Task: estimate the ML-r2SCAN+rVV10 result for Al2 Rh1 Se5 (#146).
Answer: ρλ product along the best axis 30.8 ×10⁻¹⁶ Ω m²

Q: What does ML-r2SCAN meta-GGA give for Ag1 Dy1 Sb2 (#51)?
A: The ρλ product along the best axis is 16.9 ×10⁻¹⁶ Ω m².

Q: What does ML-r2SCAN meta-GGA give for Zr2SnB5Mo2Ir3 (P3m1)?
A: The ρλ product along the best axis is 16.3 ×10⁻¹⁶ Ω m².

Task: estimate the ML-r2SCAN+rVV10 result for Cu1 Ga1 Pd3 (#63).
Answer: ρλ product along the best axis 10.3 ×10⁻¹⁶ Ω m²

Task: estimate the ML-r2SCAN meta-GGA result for Ca1 N6 Y2 Zr3 (#12).
Answer: ρλ product along the best axis 15.1 ×10⁻¹⁶ Ω m²

Q: What does ML-r2SCAN meta-GGA give for B2 Ca5 P1 Sc2 (#5)?
A: The ρλ product along the best axis is 32.2 ×10⁻¹⁶ Ω m².

Q: What does ML-r2SCAN meta-GGA give for Al5 La1 Sc4 (#123)?
A: The ρλ product along the best axis is 19.4 ×10⁻¹⁶ Ω m².

Task: estimate the ML-r2SCAN meta-GGA result for Hf5Sc10Ir3Au12 (P4/mmm).
Answer: ρλ product along the best axis 12.9 ×10⁻¹⁶ Ω m²